Surrogate-model predictions (not simulated directly).

Task: estimate the ML-DFT (r2SCAN) result for monoclinic W3SrO7 (space group P21/c).
Answer: r2SCAN-BTE orientationally averaged lattice thermal conductivity at room temperature in the isotopically pure limit 7.2 W/(m K)

Q: What does ML-DFT (r2SCAN) give for monoclinic YP5 (yttrium pentaphosphide) (space group P21/m) (absolute temperature 300 K)?
A: The lattice thermal conductivity κl in the absence of isotopic disorder is 8.6 W/(m K).

Task: estimate the ML-DFT (r2SCAN) result for Mg3TlCl7 (space group I222) (temperature: 300).
Answer: r2SCAN-BTE orientationally averaged lattice thermal conductivity at room temperature in the isotopically pure limit 0.66 W/(m K)

Task: estimate the ML-DFT (r2SCAN) result for monoclinic LiLaTi2N4 (space group P21/m) (absolute temperature 300 K).
Answer: lattice thermal conductivity κl in the absence of isotopic disorder 5.0 W/(m K)

Q: What does ML-DFT (r2SCAN) give for tetragonal Cu2CaO2 (space group I41/amd)?
A: The r2SCAN-BTE orientationally averaged lattice thermal conductivity at room temperature in the isotopically pure limit is 2.56 W/(m K).

Q: What does ML-DFT (r2SCAN) give for rhombohedral ReCuLu3SbO11 (space group R-3) (absolute temperature 300 K)?
A: The lattice thermal conductivity κl in the absence of isotopic disorder is 2.01 W/(m K).

Q: What does ML-DFT (r2SCAN) give for tetragonal Ga8In4Sb3P9 (space group P-4m2) (temperature: 300)?
A: The r2SCAN-BTE orientationally averaged lattice thermal conductivity at room temperature in the isotopically pure limit is 18.6 W/(m K).

Q: What does ML-DFT (r2SCAN) give for monoclinic AuLiO2 (space group P21/c)?
A: The r2SCAN-BTE orientationally averaged lattice thermal conductivity at room temperature in the isotopically pure limit is 6.3 W/(m K).

Q: What does ML-DFT (r2SCAN) give for Nb8Cu4Si2O25 (space group R-3) (at 300 K)?
A: The lattice thermal conductivity κl in the absence of isotopic disorder is 1.59 W/(m K).

Task: estimate the ML-DFT (r2SCAN) result for rhombohedral AlZnSbTe (space group R3m) (absolute temperature 300 K).
Answer: lattice thermal conductivity κl in the absence of isotopic disorder 16.7 W/(m K)

Q: What does ML-r²SCAN+rVV10 give for triclinic Cs2SiAs2 (space group P1) (absolute temperature 300 K)?
A: The lattice thermal conductivity κl in the absence of isotopic disorder is 0.54 W/(m K).

Task: estimate the ML-r²SCAN+rVV10 result for Li2Ga4Sb2MoSe6 (space group P-1) (temperature: 300).
Answer: r2SCAN-BTE orientationally averaged lattice thermal conductivity at room temperature in the isotopically pure limit 4.4 W/(m K)